Calculated results with some random noise added

{"formula": "gallium nitride GaN", "case": "C_Ga–Li_Ga", "xc": "approximate DFT-HSE06", "E_bind (> 0 is attractive) for (C_Ga–Li_Ga)⁰ from C_Ga⁺ + Li_Ga⁻ [eV]": 1.84}
{"formula": "monoclinic ZrO2", "sg": "P21/c", "case": "La on Zr's site next to N on O's site", "xc": "approximate DFT-HSE06", "remark": "the host may rearrange around La_Zr–N_O(+4)", "E_bind (> 0 is attractive) for (La_Zr–N_O)⁴⁺ from La_Zr⁻ + N_O⁵⁺ [eV]": 1.14}
{"formula": "4H-SiC", "sg": "P63mc", "case": "F_C–Sc_Si", "xc": "approximate DFT-HSE06", "E_bind (> 0 is attractive) for (F_C–Sc_Si)²⁺ from F_C³⁺ + Sc_Si⁻ [eV]": 2.73}
{"formula": "monoclinic HfO2", "sg": "P21/c", "case": "Y on Hf's site next to Y on Hf's site", "xc": "approximate DFT-HSE06", "E_bind (> 0 is attractive) for (Y_Hf–Y_Hf)⁰ from Y_Hf⁰ + Y_Hf⁰ [eV]": 0.46}
{"formula": "Si", "case": "Pt_Si–O_i", "xc": "approximate DFT-HSE06", "E_bind (> 0 is attractive) for E_F at the VBM [eV]": 0.32}
{"formula": "bixbyite Y2O3", "sg": "Ia-3", "case": "diffusion of interstitial aluminum, +3 charge state", "xc": "approximate DFT-r2SCAN", "energy barrier for three-dimensional migration [eV]": 2.2}
{"formula": "tetragonal TiSrO3", "case": "Fe_Ti", "xc": "approximate DFT-HSE06", "remark": "sensitive to the host's soft mode; the perfect host can distort, which the reference lacks", "ε(+/-) − E_v [eV]": 0.89}
{"formula": "monoclinic hafnium zirconium oxide HfZrO4", "sg": "Pc", "case": "Al_Hf–Sr_Hf, ordered alloy phase", "xc": "approximate DFT-HSE06", "remark": "the host may rearrange around Al_Hf–Sr_Hf(-1)", "E_bind (> 0 is attractive) for (Al_Hf–Sr_Hf)⁻ from Al_Hf⁻ + Sr_Hf⁰ [eV]": 1.08}
{"formula": "corundum (Al2O3)", "case": "Si_Al–Va_O", "xc": "approximate DFT-HSE06", "remark": "Si_Al–v_O can rearrange into a lower defect", "E_bind (> 0 is attractive) for (Si_Al–Va_O)⁺ from Si_Al⁺ + Va_O⁰ [eV]": -0.22}
{"formula": "hexagonal La2O3", "sg": "P-3m1", "case": "vacancy of O next to a vacancy of O", "xc": "approximate DFT-HSE06", "ε(-/2-) − E_v [eV]": 5.04}
{"formula": "aluminum nitride AlN", "case": "diffusion of interstitial sodium, +1 charge state", "xc": "approximate DFT-r2SCAN", "remark": "r2SCAN's barrier changed by +0.40 eV from the smaller supercell to the larger, so it may not be converged in the cell's size", "E_mig within the (0 0 1) plane [eV]": 1.55}